NiIn2TiO6 (nickel indium titanium oxide) in R3, 300 K / ML-r2SCAN+U / percentage contribution of four-phonon processes to the scattering of heat-carrying phonons: 4.14
Mg3Al2S6 in R3, at 300 K / ML-DFT (r2SCAN) / percentage contribution of four-phonon processes to the scattering of heat-carrying phonons: 7.0
BaSrO2 (barium strontium oxide) in P4/nmm, 300 K / ML-r2SCAN+rVV10 / percentage contribution of four-phonon processes to the scattering of heat-carrying phonons: 18.8
Sr5P2O2 in Ima2, 300 K / ML-r2SCAN+rVV10 / percentage contribution of four-phonon processes to the scattering of heat-carrying phonons: 15.1
Mg6Sc3Zn2CdO12 in Cc, at 300 K / ML-r2SCAN+U / percentage contribution of four-phonon processes to the scattering of heat-carrying phonons: 4.91
AlSiS3 in P-31m, at 300 K / ML-r2SCAN+rVV10 / percentage contribution of four-phonon processes to the scattering of heat-carrying phonons: 3.88
Mn2CdZnS4 (manganese cadmium zinc sulfide) in I-42m, 300 K / ML-DFT (r2SCAN) / percentage contribution of four-phonon processes to the scattering of heat-carrying phonons: 20.9
NaTmF4 (sodium thulium fluoride) in P3, 300 K / ML-DFT (r2SCAN) / percentage contribution of four-phonon processes to the scattering of heat-carrying phonons: 8.6
TlPd2Se3 (thallium palladium selenide) in P-3m1, 300 K / ML-DFT (r2SCAN) / percentage contribution of four-phonon processes to the scattering of heat-carrying phonons: 14.9
Mo9S26 in Cm, at 300 K / ML-r2SCAN+rVV10 / percentage contribution of four-phonon processes to the scattering of heat-carrying phonons: 4.91
Sr3NbAs3O in Ama2, 300 K / ML-r2SCAN+rVV10 / percentage contribution of four-phonon processes to the scattering of heat-carrying phonons: 6.9
Li2WTe4O12 in C2/c, 300 K / ML-DFT (r2SCAN) / percentage contribution of four-phonon processes to the scattering of heat-carrying phonons: 12.0
Tl2MoF6 (thallium molybdenum fluoride) in P42/mnm, 300 K / ML-DFT (r2SCAN) / percentage contribution of four-phonon processes to the scattering of heat-carrying phonons: 27.0
Rb2MgCdF6 (rubidium magnesium cadmium fluoride) in P4/mmm, 300 K / ML-r2SCAN+rVV10 / percentage contribution of four-phonon processes to the scattering of heat-carrying phonons: 18.6
FeInSeO6 in P42nm, 300 K / ML-r2SCAN+U / percentage contribution of four-phonon processes to the scattering of heat-carrying phonons: 4.03
Ca2MnMoO6 (calcium manganese molybdenum oxide) in P21/c, 300 K / ML-r2SCAN+U / percentage contribution of four-phonon processes to the scattering of heat-carrying phonons: 8.6
Ca2AlNbO6 (calcium aluminum niobium oxide) in I4/m, 300 K / ML-DFT (r2SCAN) / percentage contribution of four-phonon processes to the scattering of heat-carrying phonons: 14.3
intermetallic MgTiRhIn in F-43m, 300 K / ML-DFT (r2SCAN) / percentage contribution of four-phonon processes to the scattering of heat-carrying phonons: 6.7
CsTlO in C2/m, at 300 K / ML-r2SCAN+rVV10 / percentage contribution of four-phonon processes to the scattering of heat-carrying phonons: 10.3
SrCa2As2 (strontium calcium arsenide) in P-3m1, 300 K / ML-r2SCAN+rVV10 / percentage contribution of four-phonon processes to the scattering of heat-carrying phonons: 7.6
NiSiS3 in P-6, 300 K / ML-r2SCAN+rVV10 / percentage contribution of four-phonon processes to the scattering of heat-carrying phonons: 10.0
Co2(TeO3)F2 in Pnma, 300 K / ML-r2SCAN+U / percentage contribution of four-phonon processes to the scattering of heat-carrying phonons: 5.49
MgCd7TeS21 in P-1, 300 K / ML-r2SCAN+rVV10 / percentage contribution of four-phonon processes to the scattering of heat-carrying phonons: 12.5
Ga2AlP3 in Cc, at 300 K / ML-DFT (r2SCAN) / percentage contribution of four-phonon processes to the scattering of heat-carrying phonons: 6.6
intermetallic KBaBi in P-62m, 300 K / ML-r2SCAN+rVV10 / percentage contribution of four-phonon processes to the scattering of heat-carrying phonons: 11.3
CdPt(BO3)2 in R-3, 300 K / ML-DFT (r2SCAN) / percentage contribution of four-phonon processes to the scattering of heat-carrying phonons: 5.44
Er3NiGaS7 (erbium nickel gallium sulfide) in P63, 300 K / ML-DFT (r2SCAN) / percentage contribution of four-phonon processes to the scattering of heat-carrying phonons: 5.17
PbNi(TeO3)2 in Cmc21, at 300 K / ML-r2SCAN+U / percentage contribution of four-phonon processes to the scattering of heat-carrying phonons: 18.1
K2SiO3 in Cmcm, 300 K / ML-DFT (r2SCAN) / percentage contribution of four-phonon processes to the scattering of heat-carrying phonons: 24.8
Te2SeO9 in R3m, 300 K / ML-DFT (r2SCAN) / percentage contribution of four-phonon processes to the scattering of heat-carrying phonons: 13.6
Mg2Ta3Zn4N9 (magnesium tantalum zinc nitride) in P1, 300 K / ML-DFT (r2SCAN) / percentage contribution of four-phonon processes to the scattering of heat-carrying phonons: 4.33
SnMn(CO3)2 in P-1, at 300 K / ML-r2SCAN+U / percentage contribution of four-phonon processes to the scattering of heat-carrying phonons: 9.6